Learned estimates of DFT results (not calculations).

[an ML model of a dielectric-dependent hybrid+SOC] β-Al1.5In0.5O3/β-AlIn0.5Ga0.5O3, coherently strained to (010)-oriented β-Ga2O3 (remark: this method failed a lab check): electron barrier from the first layer into the second = -0.79 eV
[ML-r2SCAN] Cd3Ti/a-Al2O3 interface (remark: a learned potential made the glass; this method failed a lab check): effective work function = 3.74 eV
[ML-r2SCAN] rhombohedral Rh7CoC6 (space group R-3m, rhombohedral): bulk modulus = 275 GPa
[ML-r2SCAN] tetragonal Bi3CaO4SeI (space group P4/nmm, tetragonal), (001) slab: ionization potential = 6.09 eV